# Predictions of a model fitted to DFT for materials that may not exist (not first-principles results)

1. monolayer WS2/ZrTe2 interface: ML-r2SCAN+rVV10 ideal work of separation (unrelaxed) 0.3 J/m^2
2. interface of SrZrxSn1−xO3 (x = 0.25) with SrZrO3, strained to Ba0.5Sr0.5Hf0.5Sn0.5O3 (001): an ML model of a dielectric-dependent hybrid + spin-orbit coupling (remark: this method failed a lab check) CBO (SrZrO3 relative to SrZr0.25Sn0.75O3) 0.8 eV
3. RbYS4 in P4/nbm: ML-r2SCAN+rVV10 bulk modulus 48 GPa
4. amorphous Ti54Zr36Mg10 oxide: ML-r2SCAN+rVV10 (remark: a learned potential made the glass) mass density (ρ) 4.5 g/cm3
5. BaY on a-Al2O3: ML-r2SCAN meta-GGA (remark: a learned potential made the glass; this method failed a lab check) EWF 3.3 eV
6. RbHoO2 in R-3m: ML-r2SCAN meta-GGA shear modulus 54 GPa
7. (001)-oriented ScMgInGa surface in Pmmm: ML-r2SCAN meta-GGA E_surf 1.1 J/m^2
8. Bi in R-3m, dilute limit of Co doping: ML-r2SCAN+rVV10 heat of solution with respect to the pure elemental solute 2.3 eV
9. tetragonal SnO (001) on orthorhombic Zn2SnO4 (010) [spinel (110)], fit 3: ML-r2SCAN+rVV10 with HSE06 band edges VBO (SnO relative to Zn2SnO4) 2.1 eV
10. C11H11NO5 in P-1: ML-HSE06 hybrid DFT predicted energy gap 3.3 eV
11. In2GeSe5 in Pc: ML-r2SCAN and r2SCAN+rVV10 low-frequency dielectric constant 10
12. N5H8O3S in P-1: ML-r2SCAN+rVV10 electron effective mass m* 5 m_e
13. Ti2O3Br2 in C2: ML-HSE06 hybrid DFT predicted energy gap 2.6 eV
14. monolayer MoSi2N4/Pt3Sn (111) interface: ML-r2SCAN+rVV10 ideal work of separation (unrelaxed) 0.5 J/m^2
15. monolayer SnSe2/PtTe interface: ML-r2SCAN+rVV10 ideal work of separation (unrelaxed) 0.3 J/m^2
16. BeZn2Ga6Se6S6 in P-1, Ga vacancy: ML-DD-RSH-CAM (remark: further charges may be stable) (−/0) CTL above the VBM 1.2 eV
17. interface of In0.125Al0.875As0.4375P0.5625 with InxGa1−xAs (x = 0.125), strained to ZnSe (110): ML-HSE06 + spin-orbit coupling (remark: this method failed a lab check) CBO (In0.125Ga0.875As relative to In0.125Al0.875As0.4375P0.5625) -0.1 eV
18. Nb (110)/Li3PO4 (110) interface: ML-r2SCAN+rVV10 (remark: this method failed a lab check) W_sep 0.7 J/m^2
19. VB–Ge (110) interface: ML-r2SCAN meta-GGA interface energy 2.0 J/m^2
20. W4Si3 in P4mm: ML-r2SCAN meta-GGA shear modulus 169 GPa
21. Rb3As in P6_3/mmc: ML-r2SCAN meta-GGA ΔEf -0.4 eV per atom
22. Sr3GeSe3S in P-3: ML-r2SCAN+rVV10 ΔEf -1.8 eV per atom
23. FrTaCl6 in C2/c: ML-r2SCAN+rVV10 (remark: without LO-TO splitting) highest Γ-point phonon frequency 364 cm⁻¹
24. monolayer α-In2Se3 (octahedral In down)/NbN (100) interface: ML-r2SCAN+rVV10 ideal work of separation (unrelaxed) 1.9 J/m^2
25. YTe–BeTe (110) interface: ML-r2SCAN meta-GGA interface energy -0.4 J/m^2
26. (001)-oriented CsCdIn3 surface in I4mm: ML-r2SCAN+rVV10 work function φ 2.1 eV
27. BaMgNi in P4/nmm: ML-r2SCAN meta-GGA bulk modulus 22 GPa
28. Ir in Fm-3m, dilute limit of Ge doping: ML-r2SCAN meta-GGA heat of solution with respect to the pure elemental solute 0.5 eV
29. orthorhombic ScAlN2 (110) [wurtzite (10-10)] covered by monoclinic HfS3 (001): ML-r2SCAN+rVV10 (remark: this method failed a lab check) W_sep 0.6 J/m^2
30. Ba3GaGe4Ir in P1: ML-r2SCAN meta-GGA electron-phonon resistivity at 300 K 119 micro-ohm cm
31. interface of MgSe1−xTex (x = 0.625) with MgTe, strained to AlSb (110): ML-HSE06 + spin-orbit coupling (remark: this method failed a lab check) VBO (MgSe0.375Te0.625 relative to MgTe) -0.3 eV
32. La4Zr6MnGa3Ag in P-1: ML-r2SCAN meta-GGA shear modulus 28 GPa